Machine-learning estimates, not calculations

## beta-Si$_3$N$_4$ in No. 176, Na on the Si site adjacent to Ti on the Si site
ML-predicted HSE06 results
binding energy (Na$_\text{Si}$[3-] + Ti$_\text{Si}$[0] -> (Na$_\text{Si}$-Ti$_\text{Si}$)[3-], energy cost of separating the pair): 0.42 eV

## ZB GaAs, Cu on the Ga site adjacent to Zr on the Ga site
ML-predicted HSE06 results
remark: shallow levels aren't counted
acceptor level (-/0) above E$_v$: 0.23 eV

## MgO in No. 225, Lu on the Mg site adjacent to the Be interstitial
ML-estimated HSE06 results
remark: shallow levels aren't counted
donor level (0/+) above E$_v$: 6.21 eV

## alpha-quartz SiO$_2$ in No. 154, I on the O site adjacent to Zr on the Si site
estimated HSE06 results
binding energy (I$_\text{O}$[2+] + Zr$_\text{Si}$[0] -> (I$_\text{O}$-Zr$_\text{Si}$)[2+], energy cost of separating the pair): 1.39 eV